Within ML-r2SCAN+rVV10 with HSE06 band edges, a film of Zn(0001) on scheelite-structured HfGeO$_{4}$(112) is found to have a φ$_{Bn}$ of 2.7 eV.
Within ML-r2SCAN+rVV10 with HSE06 band edges, a film of Re(0001) on B-type pentoxide-structured Nb$_{2}$O$_{5}$(111) is found to have a φ$_{Bn}$ of 0.6 eV.
Within ML-r2SCAN+rVV10 with HSE06 band edges, a film of Ag(111) on thortveitite-structured Y$_{2}$Si$_{2}$O$_{7}$(111) is found to have a φ$_{Bn}$ of 2.7 eV.
a film of Tl(0001) on BaO-terminated cubic perovskite-structured BaSnO$_{3}$(001) was studied in ML-r2SCAN+rVV10 with HSE06 band edges, where its φ$_{Bn}$ equals -0.1 eV.
Within ML-r2SCAN+rVV10 with HSE06 band edges, a film of Pb(001) on orthorhombic perovskite-structured LaInO$_{3}$(010) is found to have a φ$_{Bn}$ of 1.6 eV.
a film of Ba(110) on orthorhombic perovskite-structured LaScO$_{3}$(010) was studied in ML-r2SCAN+rVV10 with HSE06 band edges, where its φ$_{Bn}$ equals 1.6 eV.
Within ML-r2SCAN+rVV10 with HSE06 band edges, V(110) on AlPO4(10−12) (berlinite structure) is found to have a φ$_{Bn}$ of 2.8 eV.
a film of Ag(111) on spinel-structured ZnAl$_{2}$O$_{4}$(001) was studied in ML-r2SCAN+rVV10 with HSE06 band edges, where its φ$_{Bn}$ equals 2.5 eV.